# Predictions of a model fitted to DFT for possibly hypothetical materials (not calculations)

Within ML-r²SCAN with HSE06 band edges, the MoRh₃/β-Ga₂O₃ (100) interface (remark: this method failed a lab check) is found to have an n-type SBH of 0.64 eV.
the Er₅Ga₃/3C-SiC (110) interface was studied in ML-r²SCAN with HSE06 band edges (remark: this method failed a lab check; 4f levels left out), where its n-type SBH equals 0.59 eV.
Within ML-r²SCAN with HSE06 band edges, the ScPd₃/AlGaAs₂ (110) interface (remark: this method failed a lab check) is found to have an n-type SBH of 0.87 eV.
Within ML-r²SCAN with HSE06 band edges, the rhodium silicide/c-BN (001) interface (remark: this method failed a lab check) is found to have an n-type SBH of 3.16 eV.
Within ML-r²SCAN with HSE06 band edges, the Mg₂Y/AlGaAs₂ (001) interface (remark: this method failed a lab check) is found to have an n-type SBH of 0.56 eV.
the ruthenium aluminide/silicon (001) interface, with interfacial S was studied in ML-r²SCAN with HSE06 band edges (remark: this method failed a lab check), where its n-type SBH equals 0.56 eV.
Within ML-r²SCAN with HSE06 band edges, the Rh₂Sn/InGaAs₂ (001) interface (remark: this method failed a lab check) is found to have an n-type SBH of 0.03 eV.
the scandium monogermanide/6H-SiC (0001) interface was studied in ML-r²SCAN with HSE06 band edges (remark: this method failed a lab check), where its n-type SBH equals 0.96 eV.
the copper monotelluride/SiGe (001) interface was studied in ML-r²SCAN with HSE06 band edges (remark: this method failed a lab check), where its n-type SBH equals 0.56 eV.
the vanadium monoboride/gallium phosphide (001) interface was studied in ML-r²SCAN with HSE06 band edges (remark: this method failed a lab check), where its n-type SBH equals 1.13 eV.
the AuCu/AlGaN₂ (0001̄) interface was studied in ML-r²SCAN with HSE06 band edges (remark: this method failed a lab check), where its n-type SBH equals 3.12 eV.
Within ML-r²SCAN with HSE06 band edges, the erbium monosulfide/α-Ga₂O₃ (112̄0) interface (remark: this method failed a lab check; 4f levels left out) is found to have an n-type SBH of 0.32 eV.